* Rh3Fe/Al2O3 interface: ML-r²SCAN (remark: a learned potential made the glass) unrelaxed work of separation 1.42 J/m²
* BiNb/ZrO2 interface: ML-r²SCAN (remark: a learned potential made the glass) unrelaxed work of separation 0.24 J/m²
* Sr3Sc/Al2O3 interface: ML-r²SCAN (remark: a learned potential made the glass) unrelaxed work of separation 2.87 J/m²
* Ni3Hf/HfO2 interface, with 4.5 interfacial O atoms per nm²: ML-r²SCAN (remark: a learned potential made the glass) unrelaxed work of separation 3.77 J/m²